Crystal  Space group  Theory  Remark  Result
Fe55Ta35Co10 amorphous alloy  -  ML-r2SCAN  a learned potential made the glass; the modulus is about 15% above a fully relaxed glass's  Young's modulus 153 GPa
Nb6SiSb  F4132, no. 210  ML-r2SCAN  -  shear modulus 81 GPa